Estimated by a model fitted to DFT

Q: What does ML-predicted HSE give for a complex of interstitial Fe and interstitial F (Fe$_{\mathrm{i}}$–F$_{\mathrm{i}}$) in baddeleyite-type hafnium oxide (remark: shallow levels aren't counted)?
A: The (3+/2+) charge transition level above the VBM is 0.9 eV.

Task: estimate the ML-HSE result for a complex of interstitial Ni and interstitial Li (Ni$_{\mathrm{i}}$–Li$_{\mathrm{i}}$) in 3C-silicon carbide (remark: shallow levels aren't counted).
Answer: (2+/+) charge transition level above the VBM 0.37 eV